Rough figures, taken from calculations and perturbed at random

| compound | space group | case | functional | stabilization energy of the pair in Al_Hf(0) + Zr_Hf(0) → Al_Hf–Zr_Hf(0) [eV] |
|---|---|---|---|---|
| monoclinic HfO2 | P21/c | Al occupying one Hf site immediately neighbouring Zr occupying one Hf site | approximate HSE06 | 0.06 |